1. HfMgSe3 in No. 62, (001) slab: an ML model of the study of adsorption in HSE06 (starting from r2SCAN+rVV10's structures) ΔE_ads(CO) at the HSE06 level -0.41 eV
2. CaY2O4 in No. 62, (010) slab: an ML model of the study of adsorption in HSE06 (starting from r2SCAN's structures) DFT-HSE06 adsorption energy of atomic hydrogen 0.53 eV
3. Nb6W3Re in P21/m, (101) surface: an ML model of the study of adsorption in HSE06+D4 (starting from r2SCAN's structures) ΔE_ads of O (HSE06-D4) -2.51 eV
4. La2YMgN in No. 123, (112) slab: ML-DFT-r2SCAN r²SCAN adsorption energy of NH3 -1.00 eV
5. MgSnAsP in No. 160, (0001) slab: an ML model of the study of adsorption in HSE06+D4 (starting from r2SCAN's structures) adsorption energy E_ads of CO calculated using HSE06 with the D4 dispersion correction -0.58 eV
6. ScHf3Ir12 in No. 123, (101) slab: ML-RPBE ΔE_ads(OH) at the RPBE level -0.73 eV
7. MgHf4N5 in No. 87, (001) slab: ML-RPBE RPBE ΔE_ads(*N) 0.62 eV
8. Sr3Ho2Ag2Te2Se5 in P21, (010) surface: ML-RPBE RPBE ΔE_ads(*H) 1.00 eV
9. Mg3ZnO4 in No. 31, (110) slab: ML-RPBE RPBE ΔE_ads(*H) 0.64 eV
10. GaVO4 in No. 2, (01-1) slab: an ML model of the study of adsorption in HSE06 (starting from r2SCAN's structures) ΔE_ads(H2O) at the HSE06 level -1.11 eV
11. CaTi2Rh3 in No. 123, (102) slab: an ML model of the study of adsorption in HSE06+D4 (starting from r2SCAN's structures) ΔE_ads of H (HSE06-D4) -1.09 eV
12. Zr5Ti9Sn4N18 in No. 41, (100) slab: an ML model of the study of adsorption in HSE06 (starting from r2SCAN+rVV10's structures) ΔE_ads(CO) at the HSE06 level -0.19 eV